Rough figures, taken from calculations and perturbed at random

Compound & Space group & Case & Functional & Remark & Result \\
\hline
4H-silicon carbide & P6$_3$mc & F-P pair (F$_\text{C}$–P$_\text{C}$) & approximate HSE06 & - & binding energy (> 0 is attractive) for (F$_\text{C}$-P$_\text{C}$)$^{0}$ formed from F$_\text{C}^{-1}$ + P$_\text{C}^{+1}$ 1.36 eV \\
C & Fd-3m & Ge on C's site next to a vacancy of C & approximate HSE06 & - & binding energy (> 0 is attractive) for (Ge$_\text{C}$-V$_\text{C}$)$^{-2}$ formed from Ge$_\text{C}^{0}$ + V$_\text{C}^{-2}$ 8.48 eV \\
HfZrO$_4$ (HZO) & Pc & Al-Mg pair (Al$_\text{Zr}$–Mg$_\text{Hf}$), ordered alloy phase & approximate HSE06 & the host may rearrange around Al_Zr–Mg_Hf(-1); Al_Zr–Mg_Hf can rearrange into a lower defect & binding energy (> 0 is attractive) for (Al$_\text{Zr}$-Mg$_\text{Hf}$)$^{-1}$ formed from Al$_\text{Zr}^{0}$ + Mg$_\text{Hf}^{-1}$ 0.98 eV \\
2H-tungsten diselenide & P6$_3$/mmc & Mo-vacancy pair (Mo$_\text{W}$–V$_\text{W}$) & approximate HSE06 & - & binding energy (> 0 is attractive) for (Mo$_\text{W}$-V$_\text{W}$)$^{-2}$ formed from Mo$_\text{W}^{0}$ + V$_\text{W}^{-2}$ 0.32 eV \\
polar orthorhombic hafnium oxide & - & migration of the Ni interstitial, charge state +2, unpaired electrons: 2 & approximate r²SCAN & - & migration energy barrier along the [0 0 1] direction 2.17 eV \\
GaN (gallium nitride) & - & Ca-vacancy pair (Ca$_\text{Ga}$–V$_\text{Ga}$) & approximate HSE06 & the host may rearrange around Ca_Ga–v_Ga(0); Ca_Ga–v_Ga can rearrange into a lower defect & binding energy (> 0 is attractive) for (Ca$_\text{Ga}$-V$_\text{Ga}$)$^{0}$ formed from Ca$_\text{Ga}^{-1}$ + V$_\text{Ga}^{+1}$ 1.89 eV \\
tetragonal SrTiO3 & I4/mcm & vacancy of O next to a vacancy of Ti & approximate HSE06 & sensitive to the host's soft mode; the perfect host can distort, which the reference lacks; the host may rearrange around v_O–v_Ti(0); the host may rearrange around v_Ti(0); v_Ti can rearrange into a lower defect & binding energy (> 0 is attractive) for neutral pair from neutral constituents 4.74 eV \\
α-quartz SiO2 & P3221 & C on O's site next to Ga on Si's site & approximate HSE06 & C_O–Ga_Si(+3) can rearrange into a lower defect; C_O–Ga_Si(+3) may not be converged; C_O–Ga_Si(+1) has rearranged away from the named sites; C_O–Ga_Si can rearrange into a lower defect; the host may rearrange around C_O–Ga_Si(+3) & E(+3/+1) - E$_{VBM}$ 1.79 eV \\
wurtzite AlN & P63mc & Li on Al's site next to Zn on Al's site & approximate HSE06 & - & E$_{CBM}$ - E(+1/0) 5.41 eV \\
zinc-blende SiGe & - & Sn-H pair (Sn$_\text{Ge}$–H$_\text{i}$), ordered alloy phase & approximate HSE06 & Sn_Ge–H_i(+1) can rearrange into a lower defect; Sn_Ge(0) can rearrange into a lower defect & binding energy (> 0 is attractive) for (Sn$_\text{Ge}$-H$_\text{i}$)$^{+1}$ formed from Sn$_\text{Ge}^{0}$ + H$_\text{i}^{+1}$ -0.25 eV \\
beta-Ga2O3 & C2/m & Ge on Ga's site next to interstitial O & approximate HSE06 & - & E(+2/+1) - E$_{VBM}$ 1.65 eV \\
cubic scandium oxide & - & Al-N pair (Al$_\text{Sc}$–N$_\text{O}$) & approximate HSE06 & the host may rearrange around Al_Sc–N_O(+3) & E(+4/+3) - E$_{VBM}$ 1.25 eV \\
rutile germanium dioxide & - & As-vacancy pair (As$_\text{Ge}$–V$_\text{Ge}$) & approximate HSE06 & the host may rearrange around As_Ge–v_Ge(0); As_Ge–v_Ge can rearrange into a lower defect & E(0/-2) - E$_{VBM}$ 1.37 eV \\
monoclinic zirconia & - & Ga-Ge pair (Ga$_\text{Zr}$–Ge$_\text{Zr}$) & approximate HSE06 & the host may rearrange around Ga_Zr–Ge_Zr(+2); the host may rearrange around Ga_Zr(+1) & binding energy (> 0 is attractive) for (Ga$_\text{Zr}$-Ge$_\text{Zr}$)$^{+2}$ formed from Ga$_\text{Zr}^{+1}$ + Ge$_\text{Zr}^{+1}$ 0.13 eV \\
alpha-alumina & - & vacancy-H pair (V$_\text{Al}$–H$_\text{i}$) & approximate HSE06 & v_Al can rearrange into a lower defect & binding energy (> 0 is attractive) for Fermi energy at mid-gap 2.57 eV \\
zircon-type ZrSiO$_4$ & - & migration of the Fe interstitial, charge state +3, unpaired electrons: 5 & approximate r²SCAN & - & migration energy barrier along the [0 0 1] direction 0.41 eV \\